Surrogate-model predictions

When the nearest-neighbour configuration of the Hf_Zr substitutional defect and substitutional Mn on the Zr site in monoclinic ZrO2 in P21/c is calculated with ML-HSE06, the binding energy of the neutral pair is -0.01 eV.

When a complex of boron on the silicon site and molybdenum substituting for carbon in 4H-SiC in P63mc is calculated with ML-HSE06, the pair binding energy (B_Si(-1) + Mo_C(+1) → B_Si–Mo_C(0)) is 2.02 eV.

We ran surrogate HSE06 on substitutional In on the Si site in the first coordination shell of one Be atom in an interstitial position in silicon and found that its binding energy with pair and constituents neutral is 1.08 eV.

When interstitial Be with Ti on the Mo sublattice as its nearest neighbour in molybdenite (MoS2) in P63/mmc is calculated with ML-predicted HSE06, the fixed-charge binding energy (q = 0) is 2.08 eV.

When substitutional barium on the titanium sublattice beside substitutional aluminum on the titanium sublattice in anatase TiO2 is calculated with ML-estimated HSE06, the pair binding energy (Al_Ti(-1) + Ba_Ti(0) → Al_Ti–Ba_Ti(-1)) is 0.86 eV.

When a complex of carbon on the oxygen site and potassium at a hafnium site in polar orthorhombic HfO2 in Pca21 is calculated with estimated HSE06, the binding energy (positive if they attract) (C_O(+2) + K_Hf(-3) → C_O–K_Hf(-1)) is 2.44 eV.

We ran ML-predicted HSE06 on an extra Cr atom between lattice sites adjacent to substitutional Ta on the Ti site in antiferrodistortive SrTiO3 and found that its binding energy at E_F = mid-gap is -0.06 eV.

We ran ML-estimated HSE06 on a complex of Ti at a Ga site and an extra, interstitial H atom in In0.5Ga0.5As, with In and Ga in alternate (001) planes (the real alloy is mostly random) and found that its complex binding energy with E_F at the valence band's top is -0.24 eV.

We ran ML-HSE06 on substitutional O on the C sublattice next to interstitial Ni in diamond and found that its binding energy evaluated at the valence band's top is 0.16 eV.

When substitutional Nb on the In sublattice next to Ta replacing an In atom in bixbyite In2O3 in Ia-3 is calculated with estimated HSE06, the charge-neutral pair binding energy is -1.14 eV.

When Sr at a site normally held by Zr in the first coordination shell of the Be_Hf substitutional defect in HfZrO4 in Pc (an ordered alloy) is calculated with ML-estimated HSE06, the binding energy (positive if they attract) (Be_Hf(0) + Sr_Zr(0) → Be_Hf–Sr_Zr(0)) is 2.14 eV.

When the Sr_Sn-F_i complex in rutile SnO2 in P42/mnm is calculated with ML-predicted HSE06, the binding energy (positive if they attract) (Sr_Sn(0) + F_i(0) → Sr_Sn–F_i(0)) is 1.3 eV.

When Al occupying one Zn site directly beside substitutional Mn on the Ga site in InGaZnO4 in P2/m (an ordered alloy) is calculated with ML-estimated HSE06, the binding energy (positive if they attract) (Al_Zn(+1) + Mn_Ga(0) → Al_Zn–Mn_Ga(+1)) is 0.08 eV.

We ran estimated HSE06 on Mo at a B site paired with a Cu_i interstitial in bulk hexagonal BN and found that its binding energy for Mo_B(+2) + Cu_i(+2) → Mo_B–Cu_i(+4) is -1.52 eV.

We ran estimated HSE06 on interstitial Li in the first coordination shell of one Hf atom in place of a host Ga atom in wurtzite GaN in P63mc and found that its complex binding energy for total charge +2 is -0.39 eV.

We ran estimated HSE06 on F on Te's site next to interstitial Fe in zinc-blende CdTe and found that its binding energy (positive if they attract) (between neutral defects) is 0.56 eV.

We ran ML-HSE06 on substitutional W on the Ga site directly beside Nb at a site normally held by Ga in zinc-blende GaAs in F-43m and found that its fixed-charge binding energy (q = 0) is 0.32 eV.

When Cd on Si's site next to Ti on Si's site in hafnon, HfSiO4 is calculated with surrogate HSE06, the charge-neutral pair binding energy is 0.38 eV.

When the As_N-Li_Al pair in wurtzite AlN is calculated with ML-HSE06, the binding energy (positive if they attract) (As_N(+2) + Li_Al(0) → As_N–Li_Al(+2)) is 4.7 eV.

When the Ga_Zr substitutional defect immediately neighbouring one Nb atom in place of a host Zr atom in zircon-type ZrSiO4 is calculated with surrogate HSE06, the neutral-state association energy is 3.54 eV.

When a complex of one Be atom in place of a host Y atom and the O monovacancy at nearest-neighbour separation in bixbyite Y2O3 is calculated with surrogate HSE06, the binding energy of the pair in charge state -3 is 0.49 eV.

We ran ML-estimated HSE06 on a complex of interstitial Ca and a N interstitial in CaF2 in Fm-3m and found that its E_B (neutral) is 5.44 eV.

We ran estimated HSE06 on Ge on the Al site next to Sc on the Al site in α-Al2O3 and found that its fixed-charge binding energy for Ge_Al(-3) + Sc_Al(0) → Ge_Al–Sc_Al(-3) is 0.9 eV.

We ran ML-HSE06 on a complex of a hafnium atom occupying a silicon site and interstitial carbon in β-Si3N4 and found that its binding energy (positive if they attract) (Hf_Si(0) + C_i(+2) → Hf_Si–C_i(+2)) is 0.62 eV.